Estimates for ideal, clean interfaces

Calculations on bcc W(110) deposited on monoclinic TiS₃(101̄) with estimated r2SCAN+rVV10 (remark: this method failed a lab check: work of separation) yield a work of separation of 3.21 J/m².

With estimated r2SCAN+rVV10, we obtain for orthorhombic Nb₂C(100) deposited on orthorhombic Ca₂Ge(100) (remark: this method failed a lab check: work of separation) a work of separation of 2.18 J/m².